Values estimated by a neural network for known or invented materials (not calculations).

| Formula | Functional | Unrelaxed work of separation W_sep [J/m2] |
|---|---|---|
| MoSSe monolayer (Se side down) contacted by Pb (100) | ML-r2SCAN+rVV10 | 0.38 |
| MoSSe monolayer (S side down) contacted by Au (111) | ML-r2SCAN+rVV10 | 0.64 |
| MoS2 monolayer contacted by Mo (111) | ML-r2SCAN+rVV10 | 2.12 |
| monolayer α-In2Se3 (octahedral In down) on Au(100) | ML-r2SCAN+rVV10 | 0.85 |
| MoSi2N4 monolayer contacted by RuO2 (110) | ML-r2SCAN+rVV10 | 0.39 |
| WSSe monolayer (S side down) contacted by Ir (100) | ML-r2SCAN+rVV10 | 1.65 |
| PtTe2 monolayer contacted by Ni (100) | ML-r2SCAN+rVV10 | 1.89 |
| monolayer SnO on CoSi2(111) | ML-r2SCAN+rVV10 | 1.21 |
| monolayer HfSe2 on Bi(0001) | ML-r2SCAN+rVV10 | 0.29 |
| HfS2 monolayer contacted by ZrSiSe | ML-r2SCAN+rVV10 | 0.25 |
| SnSe monolayer contacted by V (110) | ML-r2SCAN+rVV10 | 4.39 |
| h-BN monolayer contacted by VSe2 | ML-r2SCAN+rVV10 | 0.28 |
| GaS monolayer contacted by Sn (100) | ML-r2SCAN+rVV10 | 0.30 |
| SnS2 monolayer contacted by As (01-12) | ML-r2SCAN+rVV10 | 0.33 |
| SnSe monolayer contacted by Pb (100) | ML-r2SCAN+rVV10 | 0.48 |
| GeSe monolayer contacted by PtTe | ML-r2SCAN+rVV10 | 0.39 |